Approximate values from a learned model for materials that may not exist.

compound & theory & remark & density [g/cm³] \\
\hline
amorphous Zr58Ba27Ga15 oxide & ML-r2SCAN+rVV10 & a learned potential made the glass & 5.28 \\